Approximate values: calculated results with some random noise added.

The approximate HSE06 + spin-orbit coupling ΔE_c (Ge relative to Al0.5Ga0.5As) for the Ga0.5Al0.5As/germanium heterojunction grown on Ge(110) (remark: this method failed a lab check: barrier for electrons) is about -0.32 eV.
If approximate dielectric-dependent hybrid + spin-orbit coupling is used for the Pb0.5Ba0.5SnO3/Ag0.5K0.5TaO3 heterojunction grown on SrSnO3(001) (remark: this method failed a lab check: barrier for electrons), the resulting ΔE_c (K0.5Ag0.5TaO3 relative to Ba0.5Pb0.5SnO3) is 0.47 eV.
With exchange and correlation described by approximate HSE06 + spin-orbit coupling, the ΔE_c (Zn0.8125Mg0.1875Se relative to Zn0.3125Mg0.6875S0.6875Se0.3125) for the Zn0.3125Mg0.6875S0.6875Se0.3125/Mg0.1875Zn0.8125Se heterojunction grown on GaAs(001) is -0.27 eV.
Density functional theory with approximate HSE06 + spin-orbit coupling puts the ΔE_c (In0.5625Al0.4375As relative to GaAs0.1875Sb0.8125) for the GaSb0.8125As0.1875/Al0.4375In0.5625As heterojunction grown on InP(001) at about -0.4 eV.
The predicted ΔE_c (Hg0.6875Cd0.3125Se relative to Zn0.0625Cd0.9375Se) for the Cd0.9375Zn0.0625Se/Cd0.3125Hg0.6875Se heterojunction grown on Zn0.0625Cd0.9375Se(001), using approximate HSE06 + spin-orbit coupling, is about -0.70 eV.
Next is the Zn0.0625Cd0.9375S0.75Se0.25/indium phosphide heterojunction grown on InP(110) (remark: this method failed a lab check: barrier for electrons), where approximate HSE06 + spin-orbit coupling puts the ΔE_c (InP relative to Zn0.0625Cd0.9375S0.75Se0.25) at 0.1 eV.
Estimated ΔE_c (AlSb relative to In0.8125Al0.1875As) for the Al0.1875In0.8125As/aluminum antimonide heterojunction grown on GaSb(110) (approximate HSE06 + spin-orbit coupling): 1.41 eV.
